{"formula": "Ta on ZnO(000-1)", "xc": "ML-DFT-r2SCAN", "γ_int [J/m^2]": -2.8}
{"formula": "Nb4N5 on ZnS(110)", "xc": "ML-DFT-r2SCAN", "γ_int [J/m^2]": 1.5}
{"formula": "ScPt/GaAs(001) interface", "xc": "ML-DFT-r2SCAN", "γ_int [J/m^2]": 0.4}
{"formula": "MgY/Si(110) interface", "xc": "ML-DFT-r2SCAN", "γ_int [J/m^2]": -0.7}
{"formula": "Ti2Pd3/Ge(110) interface", "xc": "ML-DFT-r2SCAN", "γ_int [J/m^2]": 0.2}
{"formula": "TiCo2/4H-SiC(000-1) interface", "xc": "ML-DFT-r2SCAN", "γ_int [J/m^2]": 1.6}
{"formula": "Cd on SiGe(110)", "xc": "ML-DFT-r2SCAN", "γ_int [J/m^2]": 0.8}
{"formula": "CrSi/Si(110) interface, with As segregated at the interface", "xc": "ML-DFT-r2SCAN", "γ_int [J/m^2]": 1.4}
{"formula": "Ta2Ni/AlGaAs2(110) interface", "xc": "ML-DFT-r2SCAN", "γ_int [J/m^2]": 1.0}
{"formula": "Cr3Ge on InP(110)", "xc": "ML-DFT-r2SCAN", "γ_int [J/m^2]": 1.6}
{"formula": "ErZn12/InP(110) interface", "xc": "ML-DFT-r2SCAN", "γ_int [J/m^2]": 0.6}
{"formula": "YIn3 on Si(001)", "xc": "ML-DFT-r2SCAN", "γ_int [J/m^2]": 0.7}